Q: What does ML-r²SCAN give for the (10-11) surface of SrSi2 (space group P6/mmm)?
A: The electron work function is 3.49 eV.

Task: estimate the ML-r²SCAN result for Sr3Pd2Pt7 (space group R-3m).
Answer: formation energy per atom -0.77 eV per atom

Task: estimate the ML-r²SCAN result for Na2LiP3O9·4H2O (space group P-1).
Answer: electronic dielectric constant 2.22

Q: What does ML-r²SCAN give for neutral V_Li in Li5Cu4P6 (space group Immm) (Li-rich)?
A: The ΔEf is 1.66 eV.